These calculated values have been blurred a little, so none is exact.

In approximate r2SCAN+rVV10, the unrelaxed work of separation associated with WSi2N4 monolayer/Bi (0001) is about 0.55 J/m².
Result for InSe monolayer/Ru (10-10) (remark: the sheet didn't stay whole), approximate r2SCAN+rVV10 level, unrelaxed work of separation: about 4.27 J/m².
For the unrelaxed work of separation for the interface between Ga3Si and a-HfO2 (remark: a learned potential made the glass), the approximate DFT (r2SCAN) value is 0.98 J/m².
Within the approximate r2SCAN+rVV10 approximation, the unrelaxed work of separation for monolayer MoTe2 on Ni(111) takes the value about 1.14 J/m².
The short answer is that the approximate DFT (r2SCAN) unrelaxed work of separation for the interface between crystalline IrMo and a-Al2O3, with 4.5 interfacial O atoms per nm² (remark: a learned potential made the glass) is 1.32 J/m².
For reference, the approximate r2SCAN+rVV10 unrelaxed work of separation for monolayer ZrSe2 on Bi(01-12) is about 0.6 J/m².
The unrelaxed work of separation for SnSe2 monolayer/Pd (100) (remark: the sheet didn't stay whole), according to approximate r2SCAN+rVV10, is 3.92 J/m².
